Machine-learning estimates, not calculations

Formula & Functional & Remark & Result \\
\hline
Fm-3m Fe3Al(100) on P4/mbm V3B2(201) & ML-predicted r2SCAN+rVV10 & - & work of separation per unit area 4.76 J/m² \\
CrB(111) on top of tetragonal MoO2(100) & ML-predicted r2SCAN+rVV10 & - & work of separation per unit area 2.27 J/m² \\
film of La(001) on CaMoO4(112) (scheelite structure) & ML-predicted r2SCAN+rVV10 & this method failed a lab check: a work of adhesion's change between two substrates & interface separation energy 1.7 J/m² \\
Lu(0001) on top of LaS(100) & ML-predicted r2SCAN+rVV10 & - & work of separation per unit area 1.59 J/m² \\